# Machine-learning estimates for known or invented materials (not calculations)

Compound & Space group & System & Theory & Remark & Result \\
\hline
orthorhombic Mg$_{2}$PN$_{3}$ & Cmce, orthorhombic & carbon replacing nitrogen (C$_{N}$) & ML-HSE06 & further charges may be stable & transition level ε(0/1-) measured from the VBM 1.40 eV \\
rhombohedral Pb$_{3}$MgBr$_{8}$ & R$\bar{3}$m, rhombohedral & temperature: 300 & ML-r2SCAN+rVV10 & - & average LTC at 300 K excluding isotope scattering, from r2SCAN Boltzmann transport calculations 0.75 W/m-K \\